Estimated by a model fitted to DFT

Task: estimate the ML-predicted HSE06 result for the Nb_Hf-Cr_i complex in monoclinic HfO2 in P21/c.
Answer: binding energy of the pair in charge state +3 -0.21 eV

Task: estimate the ML-predicted HSE06 result for Bi on Si's site next to Ti on Si's site in 4H-SiC in P63mc.
Answer: neutral-state association energy 0.29 eV